Crystal; Symmetry; Theory; Resistivity × MFP along the best axis [×10⁻¹⁶ Ω m²]
Ru4GeSi3; Pmm2; ML-r2SCAN; 11.3
orthorhombic strontium nickel phosphide (Sr2Ni3P3); Immm; ML-r2SCAN; 15.4
rhombohedral cerium europium oxide (CeEu3O6); R-3; ML-r2SCAN; 83
Sr5Mg2; C2/c; ML-r2SCAN; 33.5
tetragonal LaPt2Cu4 intermetallic; I4/mmm; ML-r2SCAN; 13.0
SrRu2Al9; P6/mmm; ML-r2SCAN; 15.0
hexagonal Mg3PdIr2Sn3 intermetallic; P-62m; ML-r2SCAN; 16.0
trigonal Mg6PtIn3 intermetallic; P-3; ML-r2SCAN; 14.7
tetragonal CoIrZn2 intermetallic; I4/mmm; ML-r2SCAN; 11.1
Zr3AlZn4Ni2; Pmm2; ML-r2SCAN; 10.8
Sr3CaPt2; C2/m; ML-r²SCAN+rVV10; 39.5
monoclinic scandium americium titanium nitride (Sc2AmTi3N6); C2/m; ML-r2SCAN; 18.1
La2Ni5Zn; Cmcm; ML-r2SCAN; 19.1
tetragonal Ge2NiInN; P4/mmm; ML-r2SCAN; 13.4
tetragonal barium aluminum germanide (BaAlGe3); I4mm; ML-r2SCAN; 10.9
hexagonal MgSc2Al3Au13 intermetallic; P6_3/mmc; ML-r2SCAN; 13.6